Estimated by a model fitted to DFT

Within ML-HSE06, a complex of sulfur at an oxygen site and a Te_O substitution in MgO (Fm-3m) is found to have a binding energy (positive if they attract) (S_O(+2) + Te_O(+2) → S_O–Te_O(+4)) of 0.93 eV. Within estimated HSE06, Mo on the Al sublattice in the first coordination shell of the Cr interstitial in alpha-Al2O3 is found to have a binding energy (positive if they attract) (Mo_Al(-1) + Cr_i(0) → Mo_Al–Cr_i(-1)) of 1.67 eV. Within ML-estimated HSE06, Sb in place of one Ga atom paired with a Ga interstitial in wurtzite GaN is found to have a binding energy (positive if they attract) (Sb_Ga(+2) + Ga_i(+1) + 2 e⁻ → Sb_Ga–Ga_i(+1)) of 0.28 eV. Ag in place of one In atom next to substitutional Na on the In sublattice in CuAu-I ordered InGaAs2 (an ordered alloy) was studied in estimated HSE06, where its binding energy (positive if they attract) (between neutral defects) equals 0.34 eV. Within surrogate HSE06, substitutional Sr on the La site and the P-on-O substitution on neighbouring sites in rhombohedral LaAlO3 is found to have a pair binding energy at total charge +4 of 1 eV. An empty In lattice site adjacent to a single Cl atom replacing O in cubic In2O3 was studied in estimated HSE06, where its binding energy (positive if they attract) (Cl_O(+1) + v_In(-1) → Cl_O–v_In(0)) equals 1.78 eV. Within surrogate HSE06, the B_Hf-Na_i pair in monoclinic HfO2 (P21/c) is found to have a binding energy at E_F = the conduction band's bottom of 1.83 eV. A complex of a single Sn atom replacing Si and a single Ni interstitial at nearest-neighbour separation in 4H-SiC (P63mc) was studied in ML-HSE06, where its defect-pair binding energy for Sn_Si(0) + Ni_i(+1) → Sn_Si–Ni_i(+1) equals 0.09 eV. A nearest-neighbor pair of Mg substituting for Sn and Ga substituting for Sn in alpha-SnO (P4/nmm) was studied in surrogate HSE06, where its energy lowering upon pairing, Ga_Sn(+1) + Mg_Sn(0) → Ga_Sn–Mg_Sn(+1) equals 0.08 eV. F on O's site next to Mg on Cu's site in Cu2O (Pn-3m) was studied in estimated HSE06, where its binding energy evaluated at mid-gap equals 1.2 eV. Within ML-predicted HSE06, substitutional bismuth on the germanium sublattice paired with a vacancy on the germanium site in diamond-cubic Ge (Fd-3m) is found to have a defect-pair binding energy for Bi_Ge(+1) + v_Ge(-2) → Bi_Ge–v_Ge(-1) of 1.48 eV. Within surrogate HSE06, Te on O's site next to interstitial F in sinoite (Si2N2O) is found to have a defect-pair binding energy for Te_O(-2) + F_i(-1) → Te_O–F_i(-3) of 0.79 eV. Within estimated HSE06, the N_O-Cl_i complex in beta-Ga2O3 (C2/m) is found to have a binding energy in the neutral charge state of 1.69 eV. The P_N-O_i complex in β-Si3N4 was studied in estimated HSE06, where its binding energy of the +2 complex equals 3.06 eV. The 1NN complex of one K atom in place of a host Ga atom with a single O interstitial in InGaZnO4 (P2/m) (an ordered alloy) was studied in ML-predicted HSE06, where its binding energy, neutral complex from neutral partners equals 1.09 eV. Within estimated HSE06, substitutional indium on the zirconium sublattice beside cadmium on the zirconium site in monoclinic ZrO2 is found to have a complex binding energy with E_F at the host's own trapped hole's level of 0.47 eV.